ML-r2SCAN+rVV10 gives orthorhombic Ca₃SiO(001) grown on rhombohedral CdCN₂(112̄0), coincidence cell 3 (remark: this method failed a lab check) an ideal work of separation (W_sep) of 1.42 J/m2.
ML-r2SCAN+rVV10 predicts that orthorhombic HfSi₂(021) grown on D022 NbGa₃(101) (remark: this method failed a lab check) has an ideal work of separation (W_sep) of 2.72 J/m2.
ML-r2SCAN+rVV10 predicts that cubic BeSe(110) grown on Pa₃N₅(110) [Cmcm] (remark: this method failed a lab check) has an ideal work of separation (W_sep) of 1.27 J/m2.
ML-r2SCAN+rVV10 predicts that cubic ScAl₃(110) grown on orthorhombic SrCaGe(101), coincidence cell 3 (remark: this method failed a lab check) has an ideal work of separation (W_sep) of 1.55 J/m2.
ML-r2SCAN+rVV10 predicts that orthorhombic Na₃AgO₂(112) grown on orthorhombic YCuS₂(100), coincidence cell 2 (remark: this method failed a lab check) has an ideal work of separation (W_sep) of 1.25 J/m2.
ML-r2SCAN+rVV10 predicts that monoclinic MgV₂O₆(101̄) grown on orthorhombic TiP₂S₆(110) (remark: this method failed a lab check) has an ideal work of separation (W_sep) of 0.25 J/m2.
ML-r2SCAN+rVV10 gives tetragonal HgI₂(001) grown on rhombohedral Ga₂O₃(011̄2), coincidence cell 2 (remark: this method failed a lab check) an ideal work of separation (W_sep) of 0.33 J/m2.
ML-r2SCAN+rVV10 gives cubic RbCl(110) grown on cubic Sc₂O₃(100) (remark: this method failed a lab check) an ideal work of separation (W_sep) of 0.95 J/m2.
ML-r2SCAN+rVV10 predicts that cubic NbO(100) grown on fcc In(100) (remark: this method failed a lab check) has an ideal work of separation (W_sep) of 2.40 J/m2.
ML-r2SCAN+rVV10 gives Pm-3m Mg3NF3(100) on P3221 SiO2(10-11), fit 2 (remark: this method failed a lab check) an ideal work of separation (W_sep) of 2.13 J/m2.
ML-r2SCAN+rVV10 gives cubic CaS(100) grown on orthorhombic CoAsS(100), coincidence cell 2 (remark: this method failed a lab check) an ideal work of separation (W_sep) of 0.69 J/m2.
ML-r2SCAN+rVV10 predicts that hexagonal C(0001) grown on hexagonal HfB₂(112̄0) (remark: this method failed a lab check) has an ideal work of separation (W_sep) of 0.55 J/m2.
ML-r2SCAN+rVV10 predicts that tetragonal ScPO₄(110) grown on cubic ZnS(110) (remark: this method failed a lab check) has an ideal work of separation (W_sep) of 0.43 J/m2.
ML-r2SCAN+rVV10 gives Cmcm CrB(111) on I4/mmm Sr3Ti2O7(001) (remark: this method failed a lab check) an ideal work of separation (W_sep) of 0.98 J/m2.
ML-r2SCAN+rVV10 gives cubic ZrRh₃(100) grown on cubic Si(100) (remark: this method failed a lab check) an ideal work of separation (W_sep) of 5.19 J/m2.
ML-r2SCAN+rVV10 gives cubic TiN(100) grown on orthorhombic NdGaO₃(001) (remark: this method failed a lab check) an ideal work of separation (W_sep) of 1.70 J/m2.
ML-r2SCAN+rVV10 predicts that cubic CdTe(110) grown on α-BiNbO₄(010) (remark: this method failed a lab check) has an ideal work of separation (W_sep) of 0.34 J/m2.
ML-r2SCAN+rVV10 gives orthorhombic CuTe(001) grown on PbFCl-type LaSF(001) (remark: this method failed a lab check) an ideal work of separation (W_sep) of 0.31 J/m2.
ML-r2SCAN+rVV10 predicts that hexagonal Pt₂Ge(101̄0) grown on cubic CdS(110) (remark: this method failed a lab check) has an ideal work of separation (W_sep) of 1.23 J/m2.
ML-r2SCAN+rVV10 gives cubic MgAg(100) grown on tetragonal PdSe(001) (remark: this method failed a lab check) an ideal work of separation (W_sep) of 2.20 J/m2.
ML-r2SCAN+rVV10 gives cubic SrCl₂(110) grown on tetragonal SnO₂(101) (remark: this method failed a lab check) an ideal work of separation (W_sep) of 0.72 J/m2.
ML-r2SCAN+rVV10 predicts that delafossite PtCoO₂(011̄2) grown on tetragonal BaTiO₃(210) (remark: this method failed a lab check) has an ideal work of separation (W_sep) of 1.37 J/m2.
ML-r2SCAN+rVV10 predicts that Fm-3m Mg2Ge(110) on P63/mmc Sc2O2S(0001) (remark: this method failed a lab check) has an ideal work of separation (W_sep) of 0.62 J/m2.
ML-r2SCAN+rVV10 predicts that tetragonal PdHg(110) grown on cubic Cs₂SnCl₆(111) (remark: this method failed a lab check) has an ideal work of separation (W_sep) of 0.37 J/m2.